ML estimates for materials that may not exist (not calculations).

TiS on a Si(110) substrate, with segregated Bi was studied in ML-r2SCAN, where its interfacial energy equals 1.3 J m-2.
Within ML-r2SCAN, Rb2PtPd2S4 (Fmmm, #69) is found to have an electron band mass of 1.1 m0.
the BaSb/Al2O3 interface was studied in ML-r2SCAN (remark: a learned potential made the glass; this method failed a lab check), where its metal gate effective work function equals 3.4 eV.
Within ML-r2SCAN+rVV10, KBaTaS4 (P2_1/m, #11) is found to have an effective mass of holes of 1.4 m0.
Within ML-r2SCAN, V2AgInAs2 (P-4m2, #115) is found to have an incompressibility of 84 GPa.
The (101) surface of Nb7B4C4 (Immm) was studied in ML-r2SCAN, where its work function φ equals 3.8 eV.
Within ML-r2SCAN, Y4HfMg3Ni16 (Cm, #8) is found to have an incompressibility of 135 GPa.
amorphous Si0.6La0.4O0.72N0.72 on 4H-SiC was studied in ML-r2SCAN with hybrid band edges (remark: a learned potential made the glass; this method failed a lab check), where its conduction band discontinuity (Si0.6La0.4O0.72N0.72 relative to 4H-SiC) equals 1.2 eV.
MgMnAu2O6 (C2/c, #15) was studied in ML-r2SCAN+U (remark: without LO-TO splitting), where its highest optical phonon frequency at Γ equals 696 cm-1.
Within ML-HSE06+SOC, the interface of GaAs with GaAs1−xPx (x = 0.1875), pseudomorphic on In0.1875Al0.8125As(001) (remark: this method failed a lab check) is found to have a CBO (GaAs0.8125P0.1875 relative to GaAs) of 0.1 eV.
RuZr (P213) was studied in ML-r2SCAN, where its mean linear CTE at 300 K equals 7 10⁻⁶/K.
Within ML-r2SCAN, Cd6As5Sb12 (I-43m, #217) is found to have an E_f of 0.0 eV atom⁻¹.